amorphous As17Si10S45Se28 by ML-r²SCAN+D3 (remark: a learned potential made the glass) → formation energy -0.17 eV/atom
amorphous Si84Al16 oxide by ML-DFT (r2SCAN) (remark: a learned potential made the glass) → formation energy -2.93 eV/atom
Ti0.62La0.3Si0.08O1.85 glass by ML-DFT (r2SCAN) (remark: a learned potential made the glass) → formation energy -3.15 eV/atom
Se0.55Te0.19As0.15Sb0.06Si0.05 glass by ML-r²SCAN+D3 (remark: a learned potential made the glass) → formation energy -0.05 eV/atom
amorphous La53Si34Sr13 oxide by ML-DFT (r2SCAN) (remark: a learned potential made the glass) → formation energy -3.44 eV/atom
aluminum silicon oxynitride glass (Si/(Al+Si) = 0.4, N/(N+O) = 0.07) by ML-DFT (r2SCAN) (remark: a learned potential made the glass) → formation energy -2.87 eV/atom
gallium silicon lanthanum oxynitride glass (Si/(Ga+Si+La) = 0.3, La/(Ga+Si+La) = 0.14, N/(N+O) = 0.21) by ML-DFT (r2SCAN) (remark: a learned potential made the glass) → formation energy -2.33 eV/atom
Si0.47Ta0.31Al0.15Sc0.07O2.04 glass by ML-DFT (r2SCAN) (remark: a learned potential made the glass) → formation energy -2.99 eV/atom
Se0.55Ge0.25Te0.2 glass by ML-r²SCAN+D3 (remark: a learned potential made the glass) → formation energy -0.10 eV/atom
S0.56Si0.18Se0.18Ga0.08 glass by ML-r²SCAN+D3 (remark: a learned potential made the glass) → formation energy -0.41 eV/atom
amorphous Mg37Si30Y24Ti9 oxynitride with 31% N by ML-DFT (r2SCAN) (remark: a learned potential made the glass) → formation energy -2.56 eV/atom
S0.43Ge0.36Si0.21 glass by ML-r²SCAN+D3 (remark: a learned potential made the glass) → formation energy -0.23 eV/atom